## Sr2Si2Zn (Immm, no. 71)
ML-r2SCAN meta-GGA results
λ_dip (reflectance): 590 nm

## SnTi4Se10 (P-3m1, no. 164)
ML-r2SCAN+rVV10 results
λ_dip (reflectance): 492 nm